Estimates for ideal, clean interfaces

1. Cd (0001)/rutile-type MgF$_{2}$ (110) interface: surrogate r2SCAN+rVV10 (remark: this method failed a lab check: a work of adhesion's change between two substrates) work of separation W$_{sep}$ 0.3 J/m^2
2. Cr (100) [Im-3m] grown on CrN (100) [Fm-3m]: surrogate r2SCAN+rVV10 (remark: this method failed a lab check: work of separation) work of separation W$_{sep}$ 3.2 J/m^2
3. P63/mmc PdTe(10-10) on Fm-3m Cu(111): surrogate r2SCAN+rVV10 work of separation W$_{sep}$ 1.8 J/m^2
4. Nb$_{2}$AlC (0001) [P6$_{3}$/mmc] grown on BaSrTi$_{2}$O$_{6}$ (100) [I4mm] [perovskite (110)]: surrogate r2SCAN+rVV10 (remark: this method failed a lab check: work of separation) work of separation W$_{sep}$ 2.3 J/m^2